Surrogate-model predictions

diamond cubic Si (Fd-3m), Se on Si's site next to interstitial Fe | ML-estimated HSE06 (remark: shallow levels aren't counted) | trap level Et − Ev (2+/+): 0.47 eV
3C-silicon carbide (F-43m), Se–vacancy defect pair (Se_C–v_Si) | estimated HSE06 | binding energy Eb (Fermi level at the valence band maximum, positive if bound): 2.06 eV
bixbyite scandium oxide, W diffusing interstitially, charge state +2 | estimated r2SCAN | migration barrier: 2.35 eV
α-Al2O3 (R-3c), Ti on Al's site next to interstitial Be | ML-estimated HSE06 | binding energy Eb (Ti_Al^{+} + Be_i^{2+} → (Ti_Al–Be_i)^{3+}, positive if bound): -0.82 eV
zinc-blende InP (F-43m), Ba on In's site next to C on P's site | ML-predicted HSE06 (remark: shallow levels aren't counted) | trap level Et − Ev (+/0): 0.02 eV
bixbyite indium oxide (Ia-3), Mg–Cl defect pair (Mg_In–Cl_i) | ML-HSE06 | binding energy Eb (Fermi level in the middle of the gap, positive if bound): 0.92 eV
carbon (C) (Fd-3m), Pd–Si defect pair (Pd_C–Si_C) | ML-predicted HSE06 (remark: shallow levels aren't counted) | trap level Et − Ev (2+/+): 0.44 eV
monoclinic zirconia, vacancy–Cr defect pair (v_O–Cr_i) | ML-estimated HSE06 (remark: shallow levels aren't counted) | trap level Et − Ev (2+/+): 3.52 eV
o-hafnium oxide (Pca21), Al–P defect pair (Al_Hf–P_Hf) | estimated HSE06 (remark: shallow levels aren't counted) | trap level Et − Ev (2+/+): 0.6 eV
WC-type tantalum nitride, vacancy-mediated Li diffusion on the N sublattice | ML-predicted r2SCAN | migration barrier: 4.22 eV
wurtzite aluminum nitride, vacancy-mediated Cd diffusion on the Al sublattice, charge state -4 | surrogate HSE06 | migration barrier: 2.45 eV
cubic boron nitride, Be–K defect pair (Be_i–K_i) | ML-estimated HSE06 | binding energy Eb (Be_i^{+} + K_i^{+} → (Be_i–K_i)^{2+}, positive if bound): -0.34 eV